A fitted model's guesses for real and hypothetical materials (not first-principles results).

[ML-HSE] monoclinic CaNiAl4O8 (C2/m): high-frequency dielectric constant = 3.2
[ML-HSE] rhombohedral MgCN2 (R-3m), interstitial N (remark: further charges may be stable): trap level Et − Ev (+1/0) = 0.4 eV
[ML-r2SCAN+rVV10] palmierite-type Ba3V2O8 (01-12) with an orthorhombic ZrGeTe4 (010) overlayer, fit 2 (remark: this method failed a lab check): work of interfacial separation = 0.3 J/m2
[ML-r2SCAN+rVV10] TlEr3Te2 (Immm), (103) surface: surface formation energy = 0.8 J/m2
[ML-r²SCAN] Mo3Si on a CdS (10-10) substrate: specific interfacial energy = 1.4 J/m2
[ML-r2SCAN+rVV10] Os (0001)/ML PtSe2: unrelaxed interfacial cleavage energy = 1.8 J/m2
[ML-r2SCAN+rVV10] tetragonal Tb4MnNiPb2 (I41/amd), neutral vacancy on the Mn sublattice, Mn-rich: formation enthalpy = 0.4 eV
[ML-r2SCAN+rVV10] Ni(111) on Ta-ended Ta2B(001) (CuAl2 structure) (remark: this method failed a lab check): work of separation (WoS) = 5.4 J/m2
[ML-HSE] orthorhombic Ga3InN4 (Amm2): E_form = -0.3 eV atom⁻¹
[ML-r²SCAN] crystalline HfVN2/ZrO2 (remark: a learned potential made the glass; this method failed a lab check): effective work function = 3.5 eV
[ML-r²SCAN] Ca5Ge3 on an O-terminated diamond (111) substrate: specific interfacial energy = -4.8 J/m2
[ML-r2SCAN+rVV10 with HSE06 band edges] Hf (0001) in contact with Zr-ended orthorhombic perovskite-structured SrZrO3 (010): electron injection barrier = 1.1 eV
[ML-r2SCAN+U] NiTe2O7 (P212121): E_form = -1.1 eV atom⁻¹
[ML-r²SCAN] triclinic Sr2Sm4Y2Ni4Te11(010) slab (P1): energy of adsorption of CH3 (r²SCAN meta-GGA) = 0.3 eV
[ML-r2SCAN with HSE06 band edges] hexagonal Ca3Ge4 (P63/m), N dopant on a Ge site, in the growth that favours it most (remark: further charges may be stable): ΔHf (EF = E_VBM + Eg/2) = 1.9 eV
[ML-HSE] CrO3 (P21/c): high-frequency dielectric constant = 3.6
[ML-r2SCAN+rVV10] tetragonal NH4GaF4 (I4/mcm): E_form = -1.8 eV atom⁻¹
[ML-r2SCAN+rVV10] AlPTaOx glass (Al:P:Ta = 55:40:5) (remark: a learned potential made the glass): Young's modulus E = 83 GPa
[ML-r2SCAN with HSE06 band edges] tetragonal LaZnPO (P4/nmm), Al dopant on a Zn site (remark: further charges may be stable): trap level Et − Ev (+1/0) = 1.4 eV
[ML-r²SCAN] orthorhombic AcAl2N3 (Cmc21) (remark: without LO-TO splitting): top zone-centre optical mode = 779 cm^-1
[ML-r²SCAN] Mg28Pt9Rh3 (I41/acd): plasma energy = 3.3 eV
[ML-r2SCAN with hybrid band edges] HfO2/Ge interface (remark: a learned potential made the glass; this method failed a lab check): conduction-edge offset (HfO2 minus Ge) = 2.7 eV
[ML-r²SCAN] YZn on a CdS (0001) substrate: specific interfacial energy = -2.3 J/m2
[ML-r²SCAN] tetragonal ScCuGa2S4 (I-4), neutral vacancy on the Sc sublattice, Sc-rich: formation enthalpy = 4.7 eV